Surrogate-model predictions

ML-r2SCAN gives Mo migration by the vacancy mechanism in SiC [F-43m] (3C, on C's site, paired with a vacancy of C, charge +1) a migration barrier of 4.93 eV. ML-estimated HSE06 predicts that interstitial Te (Te_i) diffusion in bulk 2H-tungsten diselenide [P63/mmc, no. 194] (neutral charge state) has a migration barrier of 1.17 eV. surrogate HSE06 gives interstitial vanadium diffusion in fluorite-type calcium fluoride [Fm-3m, no. 225] (5+ charge state) a migration barrier of 2.38 eV. ML-estimated r2SCAN predicts that diffusion of Mo-site Zn via Mo vacancies in bcc molybdenum [Im-3m, no. 229] has a migration barrier of 1.53 eV. estimated r2SCAN gives interstitial C (C_i) diffusion in β-silicon nitride [P63/m, no. 176] (2- charge state) a migration barrier of 1.05 eV. surrogate HSE06 gives interstitial Te (Te_i) diffusion in zinc-blende gallium arsenide [F-43m, no. 216] (neutral charge state) a migration barrier of 0.93 eV. surrogate r2SCAN predicts that interstitial Co (Co_i) diffusion in rhombohedral lanthanum aluminate [R-3c, no. 167] (2+ charge state) has a migration barrier of 2.32 eV. ML-predicted r2SCAN predicts that diffusion of Ga-site Ni via Ga vacancies in zinc-blende gallium antimonide [F-43m, no. 216] (1- charge state) has a migration barrier of 1.38 eV. ML-estimated HSE06 predicts that interstitial Pd (Pd_i) diffusion in monoclinic hafnium oxide [P21/c, no. 14] (2+ charge state) has a migration barrier of 3.77 eV. estimated r2SCAN gives diffusion of O-site Te via O vacancies in zircon-type ZrSiO4 [I41/amd, no. 141] (2- charge state) a migration barrier of 4.39 eV. ML-predicted r2SCAN gives As migration by the interstitial mechanism in MgO [Fm-3m] (rock-salt, charge +5) a migration barrier of 2.94 eV. ML-predicted r2SCAN predicts that diffusion of Ti-site Sr via Ti vacancies in hcp titanium [P63/mmc, no. 194] has a migration barrier of 1.28 eV. ML-estimated r2SCAN gives diffusion of Sn-site W via Sn vacancies in rutile tin dioxide [P42/mnm, no. 136] (4- charge state) a migration barrier of 3.41 eV. surrogate r2SCAN predicts that diffusion of C-site Ni via C vacancies in rock-salt titanium carbide [Fm-3m, no. 225] has a migration barrier of 4.22 eV. ML-estimated r2SCAN predicts that interstitial Au (Au_i) diffusion in diamond-cubic germanium [Fd-3m, no. 227] (1+ charge state) has a migration barrier of 0.18 eV. surrogate r2SCAN predicts that F migration by the interstitial mechanism in SrTiO3 [I4/mcm] (tetragonal, charge +1) has a migration barrier of 1.84 eV. ML-HSE06 predicts that interstitial He (He_i) diffusion in zinc-blende cadmium telluride [F-43m, no. 216] (neutral charge state) has a migration barrier of 0.58 eV. ML-r2SCAN predicts that interstitial Sr (Sr_i) diffusion in garnet YAG [Ia-3d, no. 230] (2+ charge state) has a migration barrier of 0.94 eV. estimated r2SCAN predicts that diffusion of O-site S via O vacancies in tetragonal zirconia [P42/nmc, no. 137] (2+ charge state) has a migration barrier of 1.47 eV. ML-estimated r2SCAN gives As migration by the interstitial mechanism in YOF [R-3m] (rhombohedral, charge +3) a migration barrier of 1.87 eV. ML-predicted r2SCAN gives interstitial H (H_i) diffusion in α-quartz germanium dioxide [P3121, no. 152] (1- charge state) a migration barrier of 0.59 eV. estimated r2SCAN gives interstitial vanadium diffusion in bulk 2H-tungsten disulfide [P63/mmc, no. 194] (1+ charge state) a migration barrier of 1.05 eV. estimated r2SCAN predicts that interstitial Fe (Fe_i) diffusion in rutile titanium dioxide [P42/mnm, no. 136] (2+ charge state) has a migration barrier of 1.1 eV. ML-predicted r2SCAN predicts that W migration by the interstitial mechanism in InP [F-43m] (zinc-blende, charge +3) has a migration barrier of 1.7 eV. ML-estimated r2SCAN predicts that interstitial Pd (Pd_i) diffusion in θ-alumina [C2/m, no. 12] (1+ charge state) has a migration barrier of 0.37 eV. estimated r2SCAN gives W migration by the vacancy mechanism in C [Fd-3m] (diamond-cubic, on C's site, paired with a vacancy of C, charge -2) a migration barrier of 7.55 eV. estimated HSE06 predicts that interstitial W (W_i) diffusion in bixbyite yttrium oxide [Ia-3, no. 206] (1+ charge state) has a migration barrier of 2.06 eV. ML-r2SCAN gives interstitial Co (Co_i) diffusion in zinc-blende ZnTe [F-43m, no. 216] (3+ charge state) a migration barrier of 0.84 eV. surrogate HSE06 predicts that diffusion of La-site Nb via La vacancies in hexagonal lanthanum oxide [P-3m1, no. 164] (1- charge state) has a migration barrier of 2.02 eV. ML-predicted r2SCAN predicts that diffusion of Pt-site K via Pt vacancies in fcc platinum [Fm-3m, no. 225] has a migration barrier of 1.98 eV. estimated r2SCAN gives interstitial Fe (Fe_i) diffusion in ordered ferroelectric Hf0.5Zr0.5O2 [Pc, no. 7] (3+ charge state) a migration barrier of 2.43 eV. ML-r2SCAN predicts that interstitial vanadium diffusion in bixbyite scandium oxide [Ia-3, no. 206] (3+ charge state) has a migration barrier of 1.84 eV.